Machine-learning estimates, not calculations

Within ML-r2SCAN+rVV10, Nb3Pt (100) [Pm-3n]/HfO2 (010) [Pbca] (remark: this method failed a lab check: work of separation) is found to have a W_sep of 2.84 J m⁻². Within ML-r2SCAN+rVV10, Ba3V2O8 (01-12) [R-3m]/CaSnO3 (001) [Pnma] is found to have a W_sep of 1.24 J m⁻².